Estimates, from a fitted model

For each compound: ML-estimated enthalpy of formation from the elements [eV/atom]; ML-estimated characteristic Debye temperature [K]
RbRe₀.₀₂Cl₀.₉₈O₄ | -0.73, 204
V₂Se₃ (vanadium selenide) [P2₁/m] | -0.90, 282
V₄Pb₃ intermetallic | 0.04, 238
PS2 | -0.31, 205
CeMn₃ intermetallic | -0.16, 270
NbNO4 [Cmcm] | -1.46, 320
Zn₉Ga₂Sb₈ (zinc gallium antimonide) | -0.14, 249
AlCaH8K3 | -0.40, 432